Estimated by a model fitted to DFT

With estimated HSE06, we obtain for In on Hf's site next to Se on O's site in monoclinic HfO2 (remark: shallow levels aren't counted) an energy of the +1/-1 transition above the valence band top of 2.07 eV.
With ML-HSE06, we obtain for a nearest-neighbor pair of Si substituting for C and Bi at a Si site in 4H-SiC (remark: shallow levels aren't counted) a transition level above valence band (+1/-1) of 2.36 eV.
Calculations on Br on O's site next to interstitial F in c-In2O3 with ML-HSE06 (remark: shallow levels aren't counted) yield a location of ε(+2/0) above the valence band edge of 0.9 eV.